Estimates for ideal, clean interfaces

1. scandium antimonide (100) (Fm-3m)/barium nickelate (11-20) (P63/mmc) junction: ML-estimated r²SCAN+rVV10 (remark: this method failed a lab check: work of separation) work of separation 1.71 J/m²
2. I41/amd NbBO4(100) on I-42d ZnGeAs2(101): ML-estimated r²SCAN+rVV10 work of separation 0.77 J/m²
3. tantalum(100) (Im-3m)/indium monotelluride (100) (Fm-3m) junction: ML-estimated r²SCAN+rVV10 work of separation 2.27 J/m²
4. TaRu(110) (P4/mmm)/technetium(10-10) (P63/mmc) junction: ML-estimated r²SCAN+rVV10 work of separation 5.21 J/m²
5. R-3m RbTbSe2(10-11) on P-3m1 SrZn2P2(10-11): ML-estimated r²SCAN+rVV10 work of separation 0.54 J/m²
6. lanthanum oxide (0001) (P-3m1)/copper zinc germanium selenide (101) (I-42m) junction: ML-estimated r²SCAN+rVV10 work of separation 0.83 J/m²
7. I41md NbAs(103) on Cmcm LaRh(111): ML-estimated r²SCAN+rVV10 work of separation 2.15 J/m²
8. Fd-3m Gd2Ti2O7(110) on Pnma Sr3GeO(100): ML-estimated r²SCAN+rVV10 work of separation 1.38 J/m²